Estimated by a model fitted to DFT

{"formula": "Ti5Te4 (110) [I4/m]/Ni3Si (100) [Pm-3m] interface", "xc": "ML-predicted r2SCAN+rVV10", "W_sep [J m⁻²]": 2.5}
{"formula": "Ni (111) [Fm-3m]/Os (0001) [P6_3/mmc] interface", "xc": "ML-predicted r2SCAN+rVV10", "W_sep [J m⁻²]": 5.1}
{"formula": "BaAgSb (10-12) [P6_3/mmc]/PbBr2 (101) [Pnma] interface", "xc": "ML-predicted r2SCAN+rVV10", "W_sep [J m⁻²]": 0.8}
{"formula": "IrGe (011) [Pnma]/TiRu (110) [Pm-3m] interface", "xc": "ML-predicted r2SCAN+rVV10", "W_sep [J m⁻²]": 4}
{"formula": "Tc (10-10) [P6_3/mmc]/NiB (111) [Cmcm] interface", "xc": "ML-predicted r2SCAN+rVV10", "W_sep [J m⁻²]": 4.4}
{"formula": "Cr3Si (110) [Pm-3n]/MnIr (110) [P4/mmm] interface", "xc": "ML-predicted r2SCAN+rVV10", "W_sep [J m⁻²]": 5.1}
{"formula": "CoAl (110) in contact with SrO-terminated SrTiO3 (001) (cubic perovskite structure)", "xc": "ML-predicted r2SCAN+rVV10", "remark": "this method failed a lab check: a work of adhesion's change between two substrates", "W_sep [J m⁻²]": 0.8}
{"formula": "PdCu3 (100) [Pm-3m]/HfSi (110) [Pnma] interface", "xc": "ML-predicted r2SCAN+rVV10", "W_sep [J m⁻²]": 3.4}
{"formula": "PtSi (101) [Pnma]/YGa2 (11-20) [P6/mmm] interface", "xc": "ML-predicted r2SCAN+rVV10", "W_sep [J m⁻²]": 2.7}
{"formula": "Mo2N (001) [I4_1/amd]/SmRh (100) [Pm-3m] interface", "xc": "ML-predicted r2SCAN+rVV10", "W_sep [J m⁻²]": 3.8}
{"formula": "LaPd3 (111) [Pm-3m]/CdS (110) [F-43m] interface", "xc": "ML-predicted r2SCAN+rVV10", "remark": "this method failed a lab check: work of separation", "W_sep [J m⁻²]": 1.4}
{"formula": "R-3m Ca2AsI(0001) on P-3m1 ZrS2(0001)", "xc": "ML-predicted r2SCAN+rVV10", "W_sep [J m⁻²]": 0.2}